Machine-learning estimates, not calculations

When Fddd RuGa2(111) on Fm-3m BaSe(100) is calculated with ML-r2SCAN+rVV10, the interface separation energy is 0.74 J/m2. We ran ML-r2SCAN+rVV10 on Pm-3m ThRh3(111) on P41212 TeO2(100) (remark: this method failed a lab check: work of separation) and found that its interface separation energy is 2.49 J/m2. When Im-3m Li(100) on Pm-3m YPt3(110) is calculated with ML-r2SCAN+rVV10, the interface separation energy is 3.51 J/m2. When the tetragonal NbAs (101)/face-centered cubic Pt (100) interface is calculated with ML-r2SCAN+rVV10, the interface separation energy is 4.34 J/m2.